These calculated values have been blurred a little, so none is exact

crystal	case	method	binding energy in the neutral charge state [eV]
wurtzite GaN	In_Ga substitutional defect paired with an extra H atom between lattice sites at nearest-neighbour distance	approximate HSE06	0.09